Q: What does ML-r2SCAN give for the (001) surface plane of Ba4Mn4Nb6O25 [Pmmn, No. 59]?
A: The height of occupied surface states above the valence-band maximum (VBM) is 0.301 eV.

Q: What does ML-r2SCAN give for the (01-12) surface plane of Sr2LaSbO6 [R-3, No. 148]?
A: The height of occupied surface states above the valence-band maximum (VBM) is 0.372 eV.

Q: What does ML-r2SCAN give for the (0001) surface plane of Sc2CoS4 [P-3, No. 147]?
A: The height of occupied surface states above the valence-band maximum (VBM) is 0.146 eV.

Q: What does ML-r2SCAN give for the (010) surface of Ag2H2P2O7 [Fddd]?
A: The height of occupied surface states above the valence-band maximum (VBM) is 0.239 eV.

Q: What does ML-r²SCAN+U give for the (01-15) surface plane of LiFeO2 [R-3m, No. 166]?
A: The height of occupied surface states above the valence-band maximum (VBM) is 0.245 eV.

Q: What does ML-r2SCAN give for the (010) surface plane of NaSrVO4 [Cmcm, No. 63]?
A: The height of occupied surface states above the valence-band maximum (VBM) is 0.240 eV.

Task: estimate the ML-r2SCAN result for the (21-1) surface plane of AgCrFeO5 [C2/c, No. 15].
Answer: height of occupied surface states above the valence-band maximum (VBM) 0.248 eV

Q: What does ML-r2SCAN give for the (001) surface plane of TiO2 [C2/c, No. 15]?
A: The height of occupied surface states above the valence-band maximum (VBM) is 0.439 eV.

Task: estimate the ML-r²SCAN+U result for the (001) surface plane of BaSnTeO6 [C2, No. 5].
Answer: height of occupied surface states above the valence-band maximum (VBM) 0.176 eV

Task: estimate the ML-r²SCAN+U result for the (011) surface plane of BaFeP2O7 [P21/c, No. 14].
Answer: height of occupied surface states above the valence-band maximum (VBM) 0.226 eV

Q: What does ML-r²SCAN+U+rVV10 give for the (101) surface plane of Cs2MnCl4 [I4/mmm, No. 139]?
A: The height of occupied surface states above the valence-band maximum (VBM) is 0.216 eV.

Q: What does ML-r2SCAN give for the (112) surface plane of OsBr4 [I41/amd, No. 141]?
A: The height of occupied surface states above the valence-band maximum (VBM) is 0.120 eV.

Q: What does ML-r2SCAN give for the (20-1) surface plane of SrCaSbOSe2 [P21/m, No. 11]?
A: The height of occupied surface states above the valence-band maximum (VBM) is 0.193 eV.

Q: What does ML-r2SCAN give for the (110) surface plane of Rb3Ga2H11OsPd [Fm-3m, No. 225]?
A: The height of occupied surface states above the valence-band maximum (VBM) is 0.238 eV.

Q: What does ML-r2SCAN give for the (103) surface plane of Ca9Lu2Se3O9 [I4/mmm, No. 139]?
A: The height of occupied surface states above the valence-band maximum (VBM) is 0.424 eV.

Q: What does ML-r2SCAN give for the (110) surface plane of AgPdSe2 [I-42d, No. 122]?
A: The height of occupied surface states above the valence-band maximum (VBM) is 0.150 eV.

Task: estimate the ML-r2SCAN result for the (311) surface plane of ordered Ba0.4Ca0.6H2 [Fmmm, No. 69].
Answer: height of occupied surface states above the valence-band maximum (VBM) 0.166 eV

Task: estimate the ML-r2SCAN result for the (001) surface plane of Ra5Nb2O10 [Cmc21, No. 36].
Answer: height of occupied surface states above the valence-band maximum (VBM) 0.218 eV

Task: estimate the ML-r2SCAN result for the (100) surface plane of Y2Ti2Te7 [Cmc21, No. 36].
Answer: height of occupied surface states above the valence-band maximum (VBM) 0.163 eV

Q: What does ML-r2SCAN give for the (100) surface plane of LiYSiO4 [P21/c, No. 14]?
A: The height of occupied surface states above the valence-band maximum (VBM) is 0.61 eV.

Task: estimate the ML-r2SCAN result for the (001) surface plane of BeZnGeO4 [P4322, No. 95].
Answer: height of occupied surface states above the valence-band maximum (VBM) 0.386 eV

Task: estimate the ML-r2SCAN result for the (101) surface of SrLa4O7 [C2/c].
Answer: height of occupied surface states above the valence-band maximum (VBM) 0.229 eV

Q: What does ML-r2SCAN give for the (121) surface of CaHfO3 [Imma]?
A: The height of occupied surface states above the valence-band maximum (VBM) is 0.293 eV.

Task: estimate the ML-r2SCAN result for the (10-11) surface plane of K2Nb3SbO11 [R-3c, No. 167].
Answer: height of occupied surface states above the valence-band maximum (VBM) 0.526 eV